Wherever a method is named below, the value is a machine-learned estimate of what it would give, not a calculation or measurement. Some random noise has been added.

For a system consisting of an interface holding F at a coverage of 1/2 ML between Sn(100) and B-terminated HfB$_2$(0001) (remark: not checked against measurements), the estimated r²SCAN separation energy per unit area (after relaxation, impurity kept on the side that minimizes the energy) is 0.75 J/m^2.
According to estimated HSE06, the pairing energy (positive if bound) for neutral defects for Sb on Zn's site next to interstitial Cu in wurtzite ZnO (P63mc) equals 0.54 eV.
Within the estimated HSE06 approximation, the incremental binding energy (separate cluster and interstitial minus the combined complex, all neutral) for the vacancy-dopant cluster Mg4V in diamond-cubic germanium after capturing a single H interstitial takes the value 2.6 eV.
Estimated r²SCAN bulk-to-interface transfer energy (dopant energy at the best interface site minus that in the semiconductor) for the ScNi$_5$/SiGe(110) interface with an interstitial S atom (remark: an idealized interface): -3.57 eV.
For reference, the estimated r2SCAN+rVV10 separation energy per unit area (after relaxation, impurity kept on the side that minimizes the energy) for polar orthorhombic hafnia-structured HfO$_2$(100) coated with In(101), with a sheet density of 2.6e14 C atoms per cm² at the boundary (remark: this method failed a lab check: a work of adhesion's change between two substrates) is 0.5 J/m^2.
For reference, the estimated r²SCAN bulk-to-interface transfer energy (dopant energy at the best interface site minus that in the semiconductor) for interstitial Mn at an interface site in the V$_3$Pt/Ge(110) stack (remark: an idealized interface) is -2.0 eV.
